Predictions of a model fitted to DFT for known or invented materials.

At the ML-r2SCAN+rVV10 level, amorphous Si90Cu10 oxide (remark: a learned potential made the glass) shows a Young's modulus of 66 GPa.
At the ML-r²SCAN level, glassy Y44B56 (at.%) (remark: a learned potential made the glass; the modulus is about 15% above a fully relaxed glass's) shows a Young's modulus of 87 GPa.
At the ML-r2SCAN+rVV10 level, glassy Si0.58La0.42O0.46N0.89 (remark: a learned potential made the glass) shows a Young's modulus of 115 GPa.
At the ML-r2SCAN+rVV10 level, glassy Ti93O7 (at.%, ρ = 2.470 g/cm³) (remark: a learned potential made the glass) shows a Young's modulus of 114 GPa.
At the ML-r2SCAN+rVV10 level, glassy Ga31As37S32 (at.%) (remark: a learned potential made the glass) shows a Young's modulus of 46 GPa.
According to ML-r2SCAN+rVV10, glassy WO3–Sc2O3 (70.1 mol% WO3, 29.9 mol% Sc2O3) (remark: a learned potential made the glass) has a Young's modulus of 62 GPa.
According to ML-r²SCAN, melt-quenched amorphous Ni83Hf17 (at.%) (remark: a learned potential made the glass; the modulus is about 15% above a fully relaxed glass's) has a Young's modulus of 126 GPa.
At the ML-r2SCAN+rVV10 level, glassy Sb61Te39 (at.%) (remark: a learned potential made the glass) shows a Young's modulus of 25 GPa.
According to ML-r2SCAN+rVV10, glassy B2O3–Y2O3–Sc2O3 (69 mol% B2O3, 17 mol% Y2O3, 14 mol% Sc2O3) (remark: a learned potential made the glass) has a Young's modulus of 74 GPa.
According to ML-r2SCAN+rVV10, glassy ZrO2–ZnO–Al2O3 (51.4 mol% ZrO2, 39.3 mol% ZnO, 9.3 mol% Al2O3) (remark: a learned potential made the glass) has a Young's modulus of 124 GPa.
At the ML-r2SCAN+rVV10 level, glassy Ga2O3–SrO (39.9 mol% Ga2O3, 60.1 mol% SrO) (remark: a learned potential made the glass) shows a Young's modulus of 71 GPa.
According to ML-r2SCAN+rVV10, amorphous Si88La12 oxynitride with 39% N (remark: a learned potential made the glass) has a Young's modulus of 122 GPa.
According to ML-r2SCAN+rVV10, glassy HfO2–Al2O3–ZrO2 (83 mol% HfO2, 6.4 mol% Al2O3, 10.6 mol% ZrO2) (remark: a learned potential made the glass) has a Young's modulus of 152 GPa.
At the ML-r2SCAN+rVV10 level, glassy Si0.46Al0.44Y0.1O1.22N0.34 (remark: a learned potential made the glass) shows a Young's modulus of 132 GPa.
According to ML-r2SCAN+rVV10, glassy Ga49Ge6Sb38Se7 (at.%) (remark: a learned potential made the glass) has a Young's modulus of 54 GPa.
At the ML-r2SCAN+rVV10 level, glassy Ag35Ge19S46 (at.%) (remark: a learned potential made the glass) shows a Young's modulus of 39 GPa.
According to ML-r2SCAN+rVV10, glassy Si0.56Mg0.44O0.62N0.62 (remark: a learned potential made the glass) has a Young's modulus of 154 GPa.
According to ML-r2SCAN+rVV10, amorphous Si-Al-O-N (cation ratio Si:Al = 73:27, N/(N+O) = 0.38) (remark: a learned potential made the glass) has a Young's modulus of 150 GPa.
According to ML-r²SCAN, melt-quenched amorphous Zr41Co34Cu25 (at.%) (remark: a learned potential made the glass; the modulus is about 15% above a fully relaxed glass's) has a Young's modulus of 92 GPa.
At the ML-r2SCAN+rVV10 level, amorphous Ge63Si21Zn11S5 oxide (remark: a learned potential made the glass) shows a Young's modulus of 49 GPa.
According to ML-r2SCAN+rVV10, glassy Si33Sb25Te31S11 (at.%) (remark: a learned potential made the glass) has a Young's modulus of 27 GPa.
At the ML-r2SCAN+rVV10 level, glassy ZnO–WO3–P2O5–In2O3 (72.5 mol% ZnO, 17.6 mol% WO3, 4.9 mol% P2O5, 4.9 mol% In2O3) (remark: a learned potential made the glass) shows a Young's modulus of 74 GPa.
According to ML-r2SCAN+rVV10, glassy Al2O3–TiO2–Ta2O5 (59.5 mol% Al2O3, 34.7 mol% TiO2, 5.8 mol% Ta2O5) (remark: a learned potential made the glass) has a Young's modulus of 150 GPa.
According to ML-r2SCAN+rVV10, glassy HfO2–Ta2O5–ZrO2–SiO2 (37.5 mol% HfO2, 13.6 mol% Ta2O5, 27.3 mol% ZrO2, 21.6 mol% SiO2) (remark: a learned potential made the glass) has a Young's modulus of 109 GPa.
At the ML-r2SCAN+rVV10 level, amorphous Co60Al40 oxide (remark: a learned potential made the glass) shows a Young's modulus of 131 GPa.
According to ML-r2SCAN+rVV10, glassy ZrO2–Bi2O3–HfO2 (49.4 mol% ZrO2, 20.5 mol% Bi2O3, 30.1 mol% HfO2) (remark: a learned potential made the glass) has a Young's modulus of 95 GPa.
According to ML-r²SCAN, melt-quenched amorphous Fe64Hf14B22 (at.%) (remark: a learned potential made the glass; the modulus is about 15% above a fully relaxed glass's) has a Young's modulus of 162 GPa.
According to ML-r2SCAN+rVV10, amorphous Hf83Ta9La8 oxide (remark: a learned potential made the glass) has a Young's modulus of 138 GPa.
According to ML-r²SCAN, melt-quenched amorphous Fe56Zr21B23 (at.%) (remark: a learned potential made the glass; the modulus is about 15% above a fully relaxed glass's) has a Young's modulus of 145 GPa.
At the ML-r2SCAN+rVV10 level, amorphous Hf73La16Ti11 oxide (remark: a learned potential made the glass) shows a Young's modulus of 131 GPa.
According to ML-r2SCAN+rVV10, glassy SiO2–Ta2O5 (83 mol% SiO2, 17 mol% Ta2O5) (remark: a learned potential made the glass) has a Young's modulus of 68 GPa.
At the ML-r2SCAN+rVV10 level, amorphous B67Hf33 oxide (remark: a learned potential made the glass) shows a Young's modulus of 71 GPa.